crystal & space group & case & method & remark & result \\
\hline
AlCsSi$_{3}$As$_{4}$ & P2, no. 3 & - & ML-r2SCAN+rVV10 & - & static dielectric constant 10 \\
amorphous La0.7N0.3O1.5 on Si3Ge & - & - & ML-r2SCAN with hybrid band edges & a learned potential made the glass; this method failed a lab check & electron barrier 1.6 eV \\
MnTi$_{7}$O$_{16}$ & Immm, no. 71 & - & ML-DFT (r2SCAN) & - & mean linear thermal expansion at 300 K 7 ppm/K \\
BiYO$_{3}$ & Pnma, no. 62 & at T = 300 K & ML-r2SCAN+U & - & isotopically pure lattice thermal conductivity 5 W/(m K) \\